Machine-learning estimates, not calculations

{"formula": "film of body-centered cubic Ag₃PO₄(110) on orthorhombic LaInO₃(001)", "xc": "ML-predicted r²SCAN+rVV10", "work of separation [J m-2]": 1.26}
{"formula": "film of tetragonal YSi₂(103) on CsCl-type TbMg(110)", "xc": "ML-predicted r²SCAN+rVV10", "work of separation [J m-2]": 1.93}
{"formula": "Pnma Cr3C(011) on Pbam Ru5Si3(010)", "xc": "ML-predicted r²SCAN+rVV10", "work of separation [J m-2]": 5.2}
{"formula": "R-3m RbHoSe2(11-20) on Imm2 SrSi6N8(010)", "xc": "ML-predicted r²SCAN+rVV10", "work of separation [J m-2]": 0.98}